Surrogate-model predictions

{"formula": "4H-SiC", "case": "Mg(Si) diffusing via V(Si) in the -1 charge state", "xc": "surrogate r2SCAN", "hopping barrier for long-range diffusion [eV]": 4.15}
{"formula": "wurtzite AlN", "case": "Se substituting for N directly beside Br occupying one N site", "xc": "ML-estimated HSE06", "neutral-state association energy [eV]": 0.37}